Estimates, from a fitted model

For each compound: ML-estimated work function [eV]; ML-estimated hardness [GPa]; ML-estimated melting temperature [K]; ML-estimated Debye temperature [K]
GaTeAs | 4.79 2.38 1025 229
HgH5CI3O2 (Amm2) | 4.81 0.87 433 123
HfN2Ni | 4.33 13.2 2174 469